Properties predicted by machine learning for real and hypothetical materials:

We ran ML-r2SCAN and r2SCAN+rVV10 on C2H6AgN4O4P (Fdd2) and found that its static dielectric constant is 5.48.

When orthorhombic Pr$_{3}$BeCdSi$_{5}$P$_{13}$ (#63) is calculated with ML-r2SCANh, the static dielectric constant is 14.6.